At the ML model of the study of adsorption in HSE06 (starting from r2SCAN's structures) level, the (001) surface of Cu4AuZn8 in I4/mmm shows an E_ads of COOH (HSE06) of -0.56 eV.
At the ML-RPBE level, a WCu3N4(001) slab in Amm2 shows a DFT-RPBE adsorption energy E_ads of H of -0.75 eV.
According to an ML model of the study of adsorption in HSE06 (starting from r2SCAN+rVV10's structures), a Ce3Zn(10-10) slab in P63/mmc has a hybrid-DFT (HSE06) adsorption energy for *S of -3.45 eV.
At the ML-RPBE level, the (10-10) surface of Y2TeO6 in P321 shows a DFT-RPBE adsorption energy E_ads of H of -0.72 eV.
At the ML-RPBE level, a BiZn2Al2(112) slab in I4/mmm shows a DFT-RPBE adsorption energy E_ads of N of -0.31 eV.
According to ML-DFT-r2SCAN, a BaIrAsF(001) slab in P4/nmm has a r2SCAN Ead(CO) of -0.73 eV.
At the ML model of the study of adsorption in HSE06+D4 (starting from r2SCAN's structures) level, a CaZrO3(10-10) slab in R3c shows a ΔE_ads of F (HSE06-D4) of 0.30 eV.
At the ML model of the study of adsorption in HSE06+D4 (starting from r2SCAN's structures) level, a Zr16TiAs3Pt18(123) slab in Immm shows an OH adsorption energy (HSE06+D4) of -2.06 eV.
According to ML-RPBE, a Pt8Au3(131) slab in C2/m has a DFT-RPBE adsorption energy E_ads of H of -0.39 eV.
At the ML-BEEF-vdW, on RPBE's structures level, a BiInWO6(0001) slab in P-31c shows an energy of adsorption Ead of oxygen at the BEEF-vdW level of 3.16 eV.
According to an ML model of the study of adsorption in HSE06+D4 (starting from r2SCAN+rVV10's structures), a Cs3BiSe4(100) slab in Pnma has a CO adsorption energy (HSE06+D4) of -0.23 eV.
According to ML-RPBE, a Pd4Pt5(001) slab in I4/mmm has an E_ads of OOH (RPBE) of 3.85 eV.
According to an ML model of the study of adsorption in HSE06+D4 (starting from r2SCAN's structures), the (11-23) surface of Zr21CdS9 in R-3m has a ΔE_ads of H (HSE06-D4) of -1.49 eV.
At the ML model of the study of adsorption in HSE06+D4 (starting from r2SCAN+rVV10's structures) level, a Zr3S4(100) slab in I-43m shows a ΔE_ads of O (HSE06-D4) of -1.45 eV.
At the ML-RPBE level, a Cr2Pd9Ag(021) slab in Pnma shows a DFT-RPBE adsorption energy E_ads of H of -0.42 eV.
According to ML-RPBE, a Ni2CdSnS4(102) slab in I-42m has a DFT-RPBE adsorption energy E_ads of O of 1.51 eV.
At the ML model of the study of adsorption in HSE06+D4 (starting from r2SCAN's structures) level, a V3PtN2(0001) slab in P63/mmc shows a ΔE_ads of H (HSE06-D4) of -1.01 eV.
At the ML-RPBE level, the (20-25) surface of Ta3Fe4Ga in R-3m shows a DFT-RPBE adsorption energy E_ads of N of -1.94 eV.
At the ML model of the study of adsorption in HSE06 (starting from r2SCAN's structures) level, a SrZn2GaGe(112) slab in I4mm shows an E_ads of OH (HSE06) of -0.87 eV.
At the ML model of the study of adsorption in HSE06 (starting from r2SCAN+rVV10's structures) level, an Al3Rh2Cd(110) slab in P4/mmm shows an E_ads of CO (HSE06) of -1.46 eV.
According to ML-RPBE, a ZnIr(105) slab in I41/amd has a DFT-RPBE adsorption energy E_ads of H of -0.50 eV.
According to an ML model of the study of adsorption in HSE06+D4 (starting from r2SCAN's structures), a Sr4MgNb3O12(310) slab in Im-3m has a ΔE_ads of H (HSE06-D4) of -0.73 eV.
According to ML-RPBE, a NiPt3(021) slab in C2/m has a DFT-RPBE adsorption energy E_ads of N of 0.52 eV.
According to ML-BEEF-vdW, on RPBE's structures, a Sr3BO(110) slab in Pm-3m has an energy of adsorption Ead of hydrogen at the BEEF-vdW level of -0.77 eV.